A fitted model's guesses for known or invented materials (not calculations).

Ge–amorphous Si$_{2}$Tm$_{2}$O$_{7}$ interface / ML-r²SCAN with hybrid band edges (remark: a learned potential made the glass; this method failed a lab check; 4f levels left out) / conduction-band edge of the insulator above that of the semiconductor 3.5 eV
Fm-3m BaO(100) on Fd-3m ZnRh2O4(100) / ML-r²SCAN+rVV10 (remark: this method failed a lab check) / work of separation W$_{sep}$ 1.7 J m⁻²
CaYSi$_{2}$C$_{6}$N$_{3}$ in P2$_{1}$, monoclinic / ML-HSE06 / ion-clamped dielectric constant 5.4
Sb$_{2}$TeSe$_{2}$ in R3m, rhombohedral / ML-HSE06+D3 / predicted E$_{g}$ 0.6 eV
rhombohedral MgAl$_{2}$Se$_{4}$(0001)/NdOI(001) (P4/nmm) / ML-r²SCAN+rVV10 (remark: this method failed a lab check) / work of separation W$_{sep}$ 0.2 J m⁻²
Ca4Y2Mg3Mn15Ni6O40 in Imm2 / ML-HSE06 / ion-clamped dielectric constant 5.2
melt-quenched amorphous aluminum silicon oxynitride (Al$_{0.55}$Si$_{0.45}$O$_{0.917}$N$_{0.539}$) / ML-r²SCAN+rVV10 (remark: a learned potential made the glass) / formation energy relative to the pure elements -2.3 eV atom⁻¹
RhGeTe$_{2}$ in R$\bar{3}$m, rhombohedral / ML-rev-vdW-DF2 / ΔH$_{f}$ -0.2 eV atom⁻¹
GaN–amorphous Sc$_{0.8}$Mg$_{0.2}$O$_{1.4}$ interface / ML-r²SCAN with hybrid band edges (remark: a learned potential made the glass; this method failed a lab check) / conduction-band edge of the insulator above that of the semiconductor 1.7 eV
melt-quenched amorphous Ga$_{0.59}$Se$_{0.26}$Ge$_{0.15}$ / ML-r²SCAN+rVV10 (remark: a learned potential made the glass) / Young's modulus E 68 GPa
hexagonal Be(0001)/tetragonal BaMoO$_{4}$(001) / ML-r²SCAN+rVV10 (remark: this method failed a lab check) / work of separation W$_{sep}$ 0.7 J m⁻²
Pt$_{2}$Zr$_{3}$O$_{6}$ in R3, rhombohedral / ML-r²SCAN+rVV10, without spin-orbit coupling, over all directions / electron effective mass m* 1.0 m₀
GeSi15 in P1 / ML-r²SCAN+rVV10 / modulus of elasticity in shear 68 GPa
amorphous Ba–Al–Si–B (7 at.% Ba, 3 at.% Al, 68 at.% Si and 22 at.% B) / ML-r2SCAN (remark: a learned potential made the glass) / material density 3.9 g/cc
R-3m KHoS2(10-14) on Fm-3m ZrO2(110) / ML-r²SCAN+rVV10 with HSE06 band edges (remark: 4f levels left out) / valence-band edge of the film above that of the substrate 1.7 eV
chalcopyrite AlGaP$_{2}$, O incorporated on the P sublattice / ML-HSE06 (remark: further charges may be stable) / charge-state transition level (1-/0) referenced to the VBM 1.7 eV